ordered Cs$_{0.5}$Rb$_{0.5}$ZnSb in P$\bar{3}$m1 by ML-r²SCAN+rVV10 and r²SCAN -> e⁻ polaron eff. mass 0.169 mₑ